Formula & Symmetry & Case & Method & Remark & Result \\
\hline
Pd & - & dilute solid solution of calcium & ML-DFT-r2SCAN & - & enthalpy of solution from the pure element -1.9 eV \\
AlPdRu2Sc4 & R-3m & - & ML-DFT-r2SCAN & - & unscreened plasma frequency 4.0 eV \\
amorphous La18.9Al13.4Sr9.6O58.1 & - & - & ML-r2SCAN with HSE06's shift & a learned potential made the glass; this method failed a lab check & predicted Tauc gap 5.2 eV \\
C3Cr2Ga3V4 & C2/c & - & ML-DFT-r2SCAN & - & formation energy from the elements -0.4 eV atom⁻¹ \\
SnTe2Y3 & C2/c & (11-2) surface plane & ML-r2SCAN+rVV10 & - & γ_surf 0.7 J m-2 \\
C10CaMg3N16 & P321 & (10-10) surface plane & ML-r2SCAN+rVV10 & - & γ_surf 0.5 J m-2 \\
Au3LaSi2 & Cmcm & (021) surface plane & ML-DFT-r2SCAN & - & H adsorption energy (r2SCAN) -0.4 eV \\
AsGaHgO & Pca21 & - & ML-DFT-HSE06 & - & predicted energy gap 0.1 eV \\